Approximate values: calculated results with some random noise added.

Method: approximate r²SCAN; property: lowest energy found relative to the nearest pair (charge -1, 4.52 Å apart); structure: B(Si)–Sn(Si) in Si; value: 0.24 eV.
The short answer is that the approximate r²SCAN lowest energy found relative to the nearest pair (charge +1, 3.9 Å apart) for Mg on Sc's site next to a vacancy of O in cubic Sc2O3 (Ia-3) is 0.5 eV.
With the approximate r²SCAN functional, the lowest energy found relative to the nearest pair (charge -2, 4.65 Å apart) for Ca(La)–N(O) in rhombohedral AlLaO3 (R-3c, #167) works out to about -0.2 eV.
System: O(N)–Y(Al) in aluminum nitride (AlN); functional: approximate r²SCAN; lowest energy found relative to the nearest pair (charge +1, 4.37 Å apart): 0.55 eV.
Next is Bi(Si)–P(Si) in Si, where approximate r²SCAN puts the lowest energy found relative to the nearest pair (charge +2, 4.52 Å apart) at about -0.2 eV.
Question: For F(O)–F(O) in bixbyite In2O3, what is the lowest energy found relative to the nearest pair (charge +2, 4.13 Å apart) in approximate r²SCAN? Answer: 0.2 eV.
When As(Ge)–Vac(Ge) in rutile GeO2 (P4_2/mnm, #136) (remark: As_Ge–v_Ge can rearrange into a lower defect) is treated with approximate r²SCAN, the lowest energy found relative to the nearest pair (charge -3, 4.41 Å apart) is 1.10 eV.
If you need the lowest energy found relative to the nearest pair (charge -2, 3.93 Å apart) for Vac(Ge)–Vac(O) in tetragonal GeO2 (remark: v_Ge–v_O can rearrange into a lower defect), approximate r²SCAN gives about 2.15 eV.
